Approximate values: calculated results with some random noise added.

As for a pair made of interstitial H and a Ga-on-As antisite in cubic gallium arsenide, the donor level (+/0) above E$_v$ with approximate DFT-r2SCAN comes out at -0.31 eV.
Approximate DFT-HSE06 transition level (4+/3+) above E$_v$ for a pair made of a N monovacancy and a substitutional Ge impurity at the Al site in wurtzite aluminum nitride (remark: Ge_Al–v_N(+4) may not be converged; at or just beyond a band edge in HSE06): -0.08 eV.
The approximate DFT-HSE06 prediction for the acceptor level (0/−) above E$_v$ of a pair made of a C monovacancy and a substitutional B impurity at the C site in 4H-silicon carbide is 1.96 eV.
For a pair made of a substitutional Mg impurity at the Al site and a substitutional Mg impurity at the Al site in rhombohedral lanthanum aluminate (remark: the host may rearrange around Mg_Al–Mg_Al(+1); the host may rearrange around Mg_Al–Mg_Al(0)), we find the approximate PBE0 donor level (+/0) above E$_v$ to be 0.93 eV.
Using approximate PBE0, we find that the transition level (0/2−) above E$_v$ for N on O's site next to interstitial Li in monoclinic HfO2 (P21/c) (remark: some electrons of N_O–Li_i(-2) may be the host's own) is 6.09 eV.
